Estimated by a model fitted to DFT

{"formula": "monoclinic ZrO2", "case": "1NN complex of substitutional C on the O site with Mn at an interstitial site", "xc": "surrogate HSE06", "binding energy for C_O(-1) + Mn_i(+1) → C_O–Mn_i(0) [eV]": 2.15}
{"formula": "4H-SiC", "sg": "P63mc", "case": "P on C's site next to a vacancy of C", "xc": "ML-HSE06", "binding energy (positive if they attract) (Fermi level at the conduction band's bottom) [eV]": 1.9}